PaCoSn2 (Cmcm), (011) facet by ML-r2SCAN+rVV10 → workfunction 4.0 eV
Mg2TiIn2 (Pm) by ML-r2SCAN meta-GGA → bulk modulus B_0 58 GPa